# Properties predicted by machine learning for real and hypothetical materials

[ML-r²SCAN+rVV10 with HSE06 band edges] F-43m ZnTe(110) on R-3m MgAl2Se4(0001): valence band discontinuity ΔE_v (positive if higher in ZnTe) = -0.07 eV
[ML-r2SCAN] U2HfTe5 (Pnma): compression modulus = 53 GPa
[ML-r2SCAN] orthorhombic Mg5RhAu2 (Pbam): plasma frequency = 4.84 eV
[ML-r2SCAN] Ta4NbSi3 (I4/mcm): estimated energy band gap = 0.00 eV
[ML-r²SCAN+rVV10] (01-1)-oriented triclinic Ca4O7Se surface (P-1): E_vac − E_VBM = 5.09 eV
[ML-r²SCAN+rVV10 with HSE06 band edges] P21/c Ba2TiO4(010) on Pnma LaYO3(110): valence band discontinuity ΔE_v (positive if higher in Ba2TiO4) = -0.35 eV
[ML-r2SCAN] monoclinic HfMo2O6 (P2_1/c): shear modulus of elasticity = 115 GPa
[ML-r²SCAN+rVV10] triclinic Na4Be3AgI5Cl6 (P-1): m_h* = 3.9 mₑ
[ML-r2SCAN] orthorhombic Mg2GaAlO5 (Ima2): estimated energy band gap = 3.48 eV
[ML-r²SCAN+rVV10] P63/mmc Zr3Al3C5(0001) on R-3m BaNiF6(11-20) (remark: this method failed a lab check): work of separation W_sep = 4.43 J/m²
[ML-r²SCAN with HSE06 band edges] Ga2Al2As2O9 (Pbam), Zn on Al's site (remark: further charges may be stable): (0/-) CTL above the VBM = 1.41 eV
[ML-r²SCAN with HSE06 band edges] ZnP2 (P43212), Se on P's site (remark: further charges may be stable): (+/0) CTL above the VBM = 1.61 eV
[ML-r²SCAN+rVV10] interface between Ce(001) and FeSi-structured RhSi(110) (remark: this method failed a lab check): work of separation W_sep = 3.21 J/m²
[ML-HSEsol] monoclinic Mg27Cd8PoO36 (Pm): estimated energy band gap = 1.30 eV
[ML-r²SCAN with HSE06's shift] C16Te26Se37S21 glass (remark: a learned potential made the glass; this method failed a lab check): estimated optical band gap E_g from the Tauc plot = 1.15 eV
[ML-HSE06] SrAu4Se2 (R-3m): estimated energy band gap = 0.00 eV
[ML-r2SCAN] triclinic MnHf16Sn3O40 (P1): E_form = -3.38 eV atom⁻¹
[ML-r²SCAN+rVV10 with HSE06 band edges] interface between Mo(110) and lithium niobate-structured LiNbO3(11−20): electron Schottky barrier = 0.87 eV
[ML-r2SCAN] cubic Co2MnAl (Fm-3m) (remark: without LO-TO splitting): maximum zone-center phonon frequency (no LO-TO splitting) = 360 1/cm
[ML-r²SCAN with HSE06 band edges] Co2Si on Si(001), with segregated Mg (remark: this method failed a lab check): electron Schottky barrier = 0.51 eV
[ML-r²SCAN with HSE06's shift] amorphous Al92Sc6Mg2 oxide (remark: a learned potential made the glass; this method failed a lab check): estimated optical band gap E_g from the Tauc plot = 5.80 eV
[ML-r2SCAN] NCuTe2O8 (P-1), (111) surface, from the bulk band edges: E_vac − E_VBM = 6.77 eV
[ML-r²SCAN+rVV10 with HSE06 band edges] film of I4mm Pb2ZrTiO6(110) [perovskite (100)] on Pnma Sb2Se3(100): valence band discontinuity ΔE_v (positive if higher in Pb2ZrTiO6) = -0.51 eV
[ML-HSE06 + spin-orbit coupling] In0.1875Ga0.8125As0.625Sb0.375–In0.1875Al0.4375Ga0.375Sb heterointerface, strained to In0.25Al0.75Sb (001) (remark: this method failed a lab check): valence band discontinuity ΔE_v (positive if higher in In0.1875Ga0.8125As0.625Sb0.375) = 0.15 eV
[ML-r2SCAN] monoclinic ZrW3 (C2/m): E_form = 0.02 eV atom⁻¹
[ML-HSE06+D3] monoclinic TlBi2In3S9 (P2_1/m), V_S×, S-rich: formation energy = 0.96 eV
[ML-r²SCAN+rVV10] (110)-oriented orthorhombic BaAg2GeTe4 surface (Ama2): E_vac − E_VBM = 5.13 eV
[ML-r2SCAN] orthorhombic Ta2Cr2SiGe (Pmmm): E_form = -0.30 eV atom⁻¹
[ML-r2SCAN] triclinic Na2Ag2GeRhF11 (P-1): E_form = -2.22 eV atom⁻¹
[ML-r²SCAN+U+rVV10] monoclinic Tl2Mg3Br8 (C2/m): m_h* = 1.30 mₑ
[ML-r2SCAN] (10-1)-oriented monoclinic Cu5Se surface (C2/m): surface energy γ = 0.65 J/m²
[ML-r2SCAN] (021)-oriented orthorhombic In4Sb2O9 surface (Pbam): E_vac − E_VBM = 5.98 eV